Output of a DFT surrogate for real and hypothetical materials.

When monoclinic LaRh₂Zn₉ [No. 15] is calculated with ML-r2SCAN, the predicted VBM–CBM gap is 0.0 eV.
We ran ML-r2SCAN on monoclinic Al₁₂Zn₁₄Ge₃Pt₃Au [No. 12] and found that its bulk elastic modulus is 102 GPa.
We ran ML-r2SCAN with HSE06 band edges on interstitial Cu in ZnAl2Se3S [P1] (in the growth that favours it most) (remark: further charges may be stable) and found that its formation energy with the Fermi level at midgap is 1.0 eV.
When the (101) surface of NaPtNiO4 [Imma] (from the bulk band edges) is calculated with ML-HSE06, the ionization potential is 4.6 eV.
We ran ML-r2SCAN with HSE06 band edges on the point defect V_K in orthorhombic K₂UO₂(P₂O₇) [No. 59] (growth conditions giving the lowest defect formation energy) (remark: further charges may be stable) and found that its formation energy with the Fermi level at midgap is 1.0 eV.
We ran an ML model of the study of a defect (r2SCAN, against HSE06's band edges) on Ni on Sn's site in Be2SnSiAs4 [I-4] (remark: further charges may be stable) and found that its defect formation energy for a midgap Fermi level, minimized over the allowed atomic chemical potentials is 1.6 eV.
We ran ML-TASK on monoclinic Li₂Nb₄O₁₁ [No. 9] and found that its predicted VBM–CBM gap is 3.7 eV.
When Ti₀.₅₆Zr₀.₄₄ glass is calculated with ML-r2SCAN (remark: a learned potential made the glass), the formation energy per atom (E_form) is 0.1 eV/atom.
We ran ML-PBEsol on tetragonal Hf₁₁CrCo₃ [No. 112] and found that its shear modulus of elasticity is 42 GPa.
When Zn₀.₅₆W₀.₃₅In₀.₀₉O₁.₇₄₅ glass is calculated with ML-r2SCAN+rVV10 (remark: a learned potential made the glass), the tensile modulus is 60 GPa.
We ran ML-r2SCAN on monoclinic TlZnPO₄ (thallium zinc phosphate) [No. 4] and found that its bulk elastic modulus is 40 GPa.
We ran ML-r2SCAN on Zr₀.₅₉Ta₀.₂₉Ni₀.₁₂ glass (remark: a learned potential made the glass) and found that its formation energy per atom (E_form) is 0.1 eV/atom.
We ran ML-HSE06 on orthorhombic La₆MgCo₂ [No. 71] and found that its predicted VBM–CBM gap is 0.0 eV.
When tetragonal SrNi₄O₅ [No. 87] is calculated with ML-r2SCAN, the electron effective mass m* is 1.7 m₀.
When Cd3Zr on amorphous HfO2 is calculated with ML-r2SCAN (remark: a learned potential made the glass; this method failed a lab check), the metal gate effective work function is 3.6 eV.
When tetragonal BaGdOF₃ [No. 129] is calculated with ML-r2SCAN, the predicted VBM–CBM gap is 4.4 eV.
We ran ML-r2SCAN on orthorhombic Ta₂NbGe [No. 63] and found that its predicted VBM–CBM gap is 0.0 eV.
When Pnma SrY2O4(001) on R-3m AgScO2(01-12) is calculated with ML-r2SCAN+rVV10 with HSE06 band edges, the barrier height for holes going from SrY₂O₄ to AgScO₂ is -0.8 eV.
When the (012) surface plane of orthorhombic ScSn₂ [No. 63] is calculated with ML-r2SCAN+rVV10, the work function Φ is 4.2 eV.
When Mn4CoMo2O11 [Pnma] is calculated with ML-r2SCAN+U, the electron effective mass m* is 4 m₀.
We ran ML-HSE06 on the (100) surface plane of orthorhombic Ba₄Al₆O₁₃ [No. 45] (from the bulk band edges) and found that its ionization potential is 6.2 eV.
When orthorhombic ZrFe₂Al₅ [No. 67] is calculated with ML-r2SCAN, the plasma frequency ωp is 2.5 eV.
When bilayer HfNCl is calculated with ML-r2SCAN+rVV10 (remark: this method failed a lab check), the interfacial work of separation is 0.25 J/m^2.
When monoclinic Y₄BiP₃Se₄ [No. 4] is calculated with ML-r2SCAN+rVV10 (remark: without LO-TO splitting), the highest-frequency Γ mode without LO–TO splitting is 359 1/cm.
We ran ML-r2SCAN on the (001) surface plane of monoclinic Ba₂BiTaO₆ [No. 12] and found that its surface energy is 0.7 J/m^2.
We ran ML-r2SCAN on rhombohedral Sc₂In₂AsN₃ [No. 166] and found that its static dielectric constant ε0 is 39.
We ran ML-r2SCAN on the (112) surface plane of tetragonal LaAgSb₂ [No. 129] and found that its surface energy is 0.8 J/m^2.
We ran ML-r2SCAN+rVV10 with HSE06 band edges on Pna21 BeSiN2(010) on Pnma YF3(010) and found that its barrier height for holes going from BeSiN₂ to YF₃ is 4.1 eV.
We ran ML-r2SCAN+rVV10 on the (100) surface plane of monoclinic GeS₂ (germanium disulfide) [No. 14] and found that its surface energy is 0.1 J/m^2.
We ran ML-HSE06 on the (010) surface of Na3La2(BiO3)3 [Amm2] (from the bulk band edges) and found that its ionization potential is 4.7 eV.
When tetragonal Ba₂CoO₄ [No. 139] is calculated with ML-r2SCANh, the predicted VBM–CBM gap is 0.7 eV.
We ran ML-r2SCAN on orthorhombic ScVCoB₆ [No. 71] and found that its direction-averaged coefficient of linear thermal expansion (CLTE) at 300 K is 6 ppm/K.